This document contains no calculations or measurements, only machine-learned estimates of what each named method would give. Some random noise has been added.

Question: For a film of CuPd(110) on X1 oxyorthosilicate-type La2SiO5(-101) with 2.8 C atoms per square nanometre at the interface (remark: not checked against measurements), what is the interfacial work of separation in surrogate r2SCAN? Answer: about 0.8 J/m2.
The relaxed separation work (lower of the values for leaving the impurity on the film or on the substrate) for the In(101)/Al2O3(0001) (corundum structure) stack with S at 8.9 atoms per nm² between the layers (remark: this method failed a lab check: a work of adhesion's change between two substrates), according to surrogate r2SCAN+rVV10, is 1.0 J/m2.
For an overlayer of Ni(111) on Ta-ended ε-TaN-type TaN(0001) with 5.7 atoms of B per square nanometre at the buried interface (remark: not checked against measurements), we find the surrogate r2SCAN relaxed adhesion energy (work per area to split the interface, minimized over which surface keeps the impurity) to be 5.5 J/m².
The surrogate r2SCAN relaxed separation work for the Ni(001)/rutile-type RuO2(110) interface after the addition of a sheet density of 2.6e14 Ti atoms per cm² (remark: not checked against measurements) is 1.9 J/m².
The surrogate r2SCAN data give the relaxed work of separation (impurity left on the energetically preferred surface) for an overlayer of Pt(001) on RuO2(101) (rutile structure) with 5.5 atoms of O per square nanometre at the buried interface (remark: not checked against measurements) as about 1.6 J/m2.
The value we adopt for the surrogate r2SCAN+rVV10 relaxed adhesion energy (work per area to split the interface, minimized over which surface keeps the impurity) of an interface holding 5.6e14 atoms/cm² of B between Al3Sc(111) and SiC(11-20) (4H structure) (remark: this method failed its lab check) is 2.7 J/m2.
